Output of a DFT surrogate for materials that may not exist

Calculations on monoclinic O7TiV2 (space group C2/c, monoclinic) with ML-r2SCAN+U yield an effective mass of electrons of 1.32 m₀. Calculations on tetragonal CdSc2Zr (space group P4/mmm, tetragonal) with ML-OFR2 yield an estimated energy gap of 0.00 eV. With ML-r2SCAN, we obtain for hexagonal As2Nb3S2 (space group P63/mmc, hexagonal) a shear modulus of 37.4 GPa. With ML-r2SCAN, we obtain for tetragonal MgP4Zn6 (space group P-4m2, tetragonal) a shear modulus of 36.0 GPa.